formula; symmetry; theory; result
V2NiTe2O4; C2/m, #12; ML-r2SCAN+rVV10; ω_p 3.41 eV
PtFe4Sb; F-43m, #216; ML-r2SCAN; ω_p 3.79 eV
Sr2TiInN; P4/mmm, #123; ML-r2SCAN; ω_p 1.67 eV
TiVGaC; P-3m1, #164; ML-r2SCAN, from the Fermi surface; ⟨ω_p⟩ 2.66 eV
Sc16NiAs4Au; P63/mmc; ML-r2SCAN; ω_p 1.45 eV
CaSb2; C2/m; ML-r2SCAN+rVV10; ω_p 3.53 eV
CeThN2; R-3m, #166; ML-r2SCAN+rVV10; ω_p 4.16 eV
Ti3PdAl3V2; Amm2, #38; ML-r2SCAN; ω_p 1.76 eV
Ga2Cu2Ni3Pd; C222, #21; ML-r2SCAN; ω_p 5.25 eV
VSn4RhAu; R-3m, #166; ML-r2SCAN; ω_p 3.36 eV
Sr2MgCuPd6; I4/mmm, #139; ML-r2SCAN; ω_p 3.51 eV
PtReN2; P-6m2, #187; ML-r2SCAN, from the Fermi surface; ⟨ω_p⟩ 5.22 eV
CaMnCu4Al2; P4/mmm; ML-r2SCAN; ω_p 5.16 eV
Na3Al3Zn5GeIr2; Pn-3m, #224; ML-r2SCAN; ω_p 3.78 eV
InMnAl; Amm2, #38; ML-r2SCAN; ω_p 2.53 eV
AlInFe2Bi; P4/mbm, #127; ML-r2SCAN; ω_p 2.78 eV